# Surrogate-model predictions for possibly hypothetical materials (not first-principles results)

[ML-HSE06+D3] HfZrTaInO8 (space group C2/m, monoclinic): predicted band gap = 4.63 eV
[ML-HSE06 hybrid DFT] H5C3SN2O2 (space group P3, trigonal): predicted band gap = 4.22 eV
[ML-HSE06 hybrid DFT] Sc7AsS5 (space group Cmcm, orthorhombic): predicted band gap = 0.00 eV
[ML-HSE06 hybrid DFT] Bi2TeSe5 (space group P-3): predicted band gap = 0.73 eV
[ML-HSE06 hybrid DFT] lanthanum borate (space group Cmcm, orthorhombic): predicted band gap = 6.50 eV
[ML-HSE06 hybrid DFT] Hg2ScS2 (space group P-3m1, trigonal): predicted band gap = 0.00 eV
[ML-HSE06 hybrid DFT] arsenic oxytrifluoride (space group P2_1/c, monoclinic): predicted band gap = 6.22 eV
[ML-HSE06 hybrid DFT] C4H10AuO2PSe2 (space group Iba2): predicted band gap = 2.61 eV
[ML-HSE06 hybrid DFT] LaGd4Tb3O8Te2F4 (space group Amm2, orthorhombic) (remark: 4f levels left out): predicted band gap = 2.28 eV
[ML-HSE06 hybrid DFT] Cd2In2O5 (space group Ima2, orthorhombic): predicted band gap = 1.27 eV
[ML-HSEsol] KNb3O6 (space group P-1, triclinic): predicted band gap = 0.83 eV
[ML-HSE06 hybrid DFT] Ba2La4Nd2YSn6 (space group P-3m1, trigonal) (remark: 4f levels left out): predicted band gap = 0.00 eV
[ML-HSE06 hybrid DFT] Fr2ZnBr4 (space group P-6, hexagonal): predicted band gap = 4.79 eV
[ML-DD-RSH-CAM with spin-orbit coupling] CaLa3Y2Ag3Te10 (space group P2_1/c, monoclinic): predicted band gap = 1.28 eV
[ML-HSE06 hybrid DFT] K6U2Se4O21 (space group P-1, triclinic): predicted band gap = 4.30 eV
[ML-HSE06 hybrid DFT] Ag2C3Bi3H5I2 (space group P-1, triclinic): predicted band gap = 1.59 eV
[ML-HSE06 hybrid DFT] SrYGaS4 (space group I4_1/acd, tetragonal): predicted band gap = 2.77 eV
[ML-HSEsol] K8Ag8Bi7InCl40 (space group P-1): predicted band gap = 3.54 eV
[ML-HSE06 hybrid DFT] TlRhSeO6 (space group P312): predicted band gap = 1.04 eV
[ML-HSE06 hybrid DFT] RbNb8O14 (space group Pbam, orthorhombic): predicted band gap = 0.36 eV
[ML-HSE06 hybrid DFT] Sr2Cu2HfS5 (space group C2/m, monoclinic): predicted band gap = 1.02 eV
[ML-HSE06 hybrid DFT] YScPt2Sb2 (space group Pm, monoclinic): predicted band gap = 0.76 eV
[ML-G0W0 with spin-orbit coupling] Mg5Te4S (space group I-4, tetragonal): predicted band gap = 3.90 eV
[ML-HSE06 hybrid DFT] Ra2MgH2S2 (space group I4/mmm, tetragonal): predicted band gap = 3.46 eV